These calculated values have been blurred a little, so none is exact.

For a pair made of a lutetium atom occupying a hafnium lattice site and a sulfur atom occupying an oxygen lattice site (Lu(Hf)–S(O)) in monoclinic HfO2 (P21/c) (remark: Lu_Hf–S_O(+7) may not be converged; a level of Lu_Hf–S_O may be missing), we find the approximate hybrid DFT (HSE06) metastable transition level below conduction band (+7/+6) to be 4.01 eV.
The approximate DFT (r2SCAN) value of the segregation energy (from the interior of Si) for beryllium occupying Ge or Si lattice sites at the interface of Si0.75Ge0.25 on (110)-oriented silicon (0.6·10¹⁴ at./cm²) (remark: the alloy is an ordered stand-in) is about -0.28 eV.
With the approximate DFT (r2SCAN) functional, the binding energy (positive if they attract) (B_Si(-1) + N_O(+4) → B_Si–N_O(+3)) for a pair made of a boron atom occupying a silicon lattice site and a nitrogen atom occupying an oxygen lattice site (B(Si)–N(O)) in zircon-type HfSiO4 works out to about 4.67 eV.
If approximate r2SCAN+rVV10 with HSE06 band edges is used for orthorhombic Ag2GeO3(001) deposited on cubic Ag2O(110), the resulting valence offset (film less substrate) is -0.3 eV.
Checked the approximate r2SCAN+rVV10 with HSE06 band edges valence offset (film less substrate) for Pmc21 AlInN2(100) [wurtzite (11-20)] on Pbca ZnSb(100) and got about -2.71 eV.
Next is a film of tetragonal TiSb2(110) on α-SnWO4(010) (remark: this method failed a lab check: work of separation), where approximate r2SCAN+rVV10 puts the work of separation at 0.2 J/m².
As for arsenic occupying Ge or Si lattice sites at the interface of Si0.75Ge0.25 on (110)-oriented silicon (1.19·10¹⁴ at./cm²) (remark: the alloy is an ordered stand-in), the partition energy (inside Si0.75Ge0.25 less inside Si) with approximate hybrid DFT (HSE06) comes out at about -0.1 eV.
Q: What is the approximate hybrid DFT (HSE06) binding energy (positive if they attract) (v_Mg(-2) + H_i(-1) → v_Mg–H_i(-3)) for a vacancy of Mg next to interstitial H in MgO (Fm-3m)? A: about -0.46 eV.
Based on approximate HSE06 + spin-orbit coupling, the electron barrier from the first layer into the second for the InAlAs (In content 87.5%)–GaSb heterointerface, coherently strained to (110)-oriented GaSb is estimated at about 0.80 eV.
In the approximate PBE0 description of a pair made of a hafnium atom occupying an aluminum lattice site and an oxygen-site vacancy (Hf(Al)–V(O)) in rhombohedral LaAlO3 (R-3c), the binding energy (positive if they attract) (Hf_Al(+1) + v_O(+2) → Hf_Al–v_O(+3)) is about -0.91 eV.
Question: For substitutional Se on Si site 2 (4 Si neighbors) in the film of the amorphous Ti0.50Si0.50/Si contact (sample 18), what is the shift of the electron barrier in approximate r2SCAN (Ansatz, unrelaxed)? Answer: -0.7 eV.
As for a SnS2/TiNBr heterobilayer (remark: this method failed a lab check: barrier for holes), the hole barrier from the lower sheet into the upper with approximate r2SCAN+rVV10 with HSE06 band edges comes out at about 0.4 eV.
With exchange and correlation described by approximate HSE06 + spin-orbit coupling, the hole barrier from the first layer into the second for the GaAs–In0.3125Al0.6875As0.3125P0.6875 heterointerface, coherently strained to (001)-oriented GaAs is 0.55 eV.
